Approximate values from a learned model for materials that may not exist (not first-principles results).

When C3H15Cl3MnIO3P (P21) is calculated with ML-r2SCAN+rVV10, the electron effective mass is 6.9 m_e.